| formula | symmetry | theory | estimated band gap E<sub>g</sub> [eV] |
|---|---|---|---|
| Na<sub>4</sub>CdP<sub>2</sub> | R-3m | ML-G0W0 with spin-orbit coupling | 1.91 |